Within ML-r2SCAN+rVV10 shifted to the HSE06 gap, Bi2Mn4O17 (P-1) is found to have a birefringence Δn at long wavelengths of 0.171.

K3Rh3NpS8 (R-3m) was studied in ML-r2SCAN shifted to the HSE06 gap, where its birefringence Δn at long wavelengths equals 0.41.

Within ML-r2SCAN+U shifted to the HSE06 gap, NaAgNi2F6 (P4/mmm) is found to have a birefringence Δn at long wavelengths of 0.0020.

Within ML-r2SCAN shifted to the HSE06 gap, BaMo2O6(ReO3) (Pnma) is found to have a birefringence Δn at long wavelengths of 0.223.

Within ML-r2SCAN shifted to the HSE06 gap+SOC, Ba3ZnPa2O9 (P-3m1) is found to have a birefringence Δn at long wavelengths of 0.0105.

Within ML-r2SCAN+rVV10 shifted to the HSE06 gap, Bi2Se2Te (Immm) is found to have a birefringence Δn at long wavelengths of 0.89.

Within ML-r2SCAN+U shifted to the HSE06 gap, BaCeSn3H6Pd3F18 (R-3) is found to have a birefringence Δn at long wavelengths of 0.061.

Within ML-r2SCAN shifted to the HSE06 gap, SrGe4O9 (P321) is found to have a birefringence Δn at long wavelengths of 0.0199.

(NH4)2MoO4 (Pnma) was studied in ML-r2SCAN+rVV10 shifted to the HSE06 gap, where its birefringence Δn at long wavelengths equals 0.0270.

Within ML-r2SCAN shifted to the HSE06 gap, AgScZrS4 (Imma) is found to have a birefringence Δn at long wavelengths of 0.055.

CsIF2 (P1) was studied in ML-r2SCAN shifted to the HSE06 gap, where its birefringence Δn at long wavelengths equals 0.226.

CaSrTeO (Pmc21) was studied in ML-r2SCAN+rVV10 shifted to the HSE06 gap, where its birefringence Δn at long wavelengths equals 0.080.

RbNaPbO3 (C2/c) was studied in ML-r2SCAN shifted to the HSE06 gap, where its birefringence Δn at long wavelengths equals 0.108.

V2(SeO4)3 (C2/c) was studied in ML-r2SCAN+U shifted to the HSE06 gap, where its birefringence Δn at long wavelengths equals 0.105.

Within ML-r2SCAN shifted to the HSE06 gap, SrAl2(P2O7)2 (P-1) is found to have a birefringence Δn at long wavelengths of 0.0202.

Se26H40SrN2O2 (P-1) was studied in ML-r2SCAN+rVV10 shifted to the HSE06 gap, where its birefringence Δn at long wavelengths equals 0.219.

Within ML-r2SCAN+rVV10 shifted to the HSE06 gap, Se13Ce7F3O3 (P-1) is found to have a birefringence Δn at long wavelengths of 0.54.

Within ML-r2SCAN shifted to the HSE06 gap, Li2YScV2N6 (P-1) is found to have a birefringence Δn at long wavelengths of 0.260.

Within ML-r2SCAN shifted to the HSE06 gap, MnScGaS4 (Pnma) is found to have a birefringence Δn at long wavelengths of 0.081.

Cr(BF4)F2 (P21/m) was studied in ML-r2SCAN+U shifted to the HSE06 gap, where its birefringence Δn at long wavelengths equals 0.0177.

K3IrCl6 (P-3c1) was studied in ML-r2SCAN shifted to the HSE06 gap+SOC, where its birefringence Δn at long wavelengths equals 0.0106.

Ca2SnI2Br4 (C2) was studied in ML-r2SCAN+rVV10 shifted to the HSE06 gap, where its birefringence Δn at long wavelengths equals 0.073.

CuC6O4N6H4 (C2/m) was studied in ML-r2SCAN+rVV10 shifted to the HSE06 gap, where its birefringence Δn at long wavelengths equals 0.37.

RbMnF4 (C2/c) was studied in ML-r2SCAN shifted to the HSE06 gap, where its birefringence Δn at long wavelengths equals 0.061.

Ta3O2(BO3) (P21212) was studied in ML-r2SCAN+U shifted to the HSE06 gap, where its birefringence Δn at long wavelengths equals 0.53.

LiPdTiO4 (C2/c) was studied in ML-r2SCAN+U shifted to the HSE06 gap, where its birefringence Δn at long wavelengths equals 0.265.

Within ML-r2SCAN shifted to the HSE06 gap, Rb2Sr3Ni2PoI2O18 (P1) is found to have a birefringence Δn at long wavelengths of 0.069.

SrCa3Te2O2 (R-3m) was studied in ML-r2SCAN+rVV10 shifted to the HSE06 gap, where its birefringence Δn at long wavelengths equals 0.060.

Within ML-r2SCAN+U shifted to the HSE06 gap, Sr2Cu2CoAlO7 (Ima2) is found to have a birefringence Δn at long wavelengths of 0.227.

Within ML-r2SCAN+rVV10 shifted to the HSE06 gap, BiAtBr2 (C2/m) is found to have a birefringence Δn at long wavelengths of 0.267.

Cs3AgTe2 (R-3c) was studied in ML-r2SCAN+rVV10 shifted to the HSE06 gap, where its birefringence Δn at long wavelengths equals 0.27.

SrCaCrNbO6 (Pc) was studied in ML-r2SCAN+U shifted to the HSE06 gap, where its birefringence Δn at long wavelengths equals 0.0076.